Within ML-r2SCAN meta-GGA, BaRe$_2$GeRu$_2$O$_{10}$ (P$\bar{4}$2m) is found to have a predicted band gap of 0.0 eV. Ba2Mg3In4Al (P-4m2) was studied in ML-r2SCAN meta-GGA, where its predicted band gap equals 0.0 eV.